crystal & symmetry & functional & remark & result \\
\hline
tetragonal La2ScPt4Ge3 & P-4m2, #115 & ML-r²SCAN & - & plasma frequency 3.32 eV \\
bilayer AgBiP2Se6 & - & ML-r2SCAN+rVV10 & this method failed a lab check & work of separation 0.262 J/m² \\
ZnBe2S3 & Fdd2 & ML-r2SCAN+rVV10 & - & bulk modulus 93 GPa \\
La0.5Y0.5InO3/CaSnO3 heterojunction, (001) orientation, at the in-plane lattice constant of PbHfO3 & - & an ML model of a dielectric-dependent hybrid with spin–orbit coupling & this method failed a lab check & electron barrier from the first layer into the second -1.20 eV \\